Machine-learning estimates, not calculations

Formula	Functional	Work of separation [J/m²]
Fm-3m LuS(100) on Pnma NiSi(111)	estimated r2SCAN+rVV10	2.43
hexagonal Co(10-10) on top of monoclinic Ni₅Ge₃(110)	estimated r2SCAN+rVV10	3.41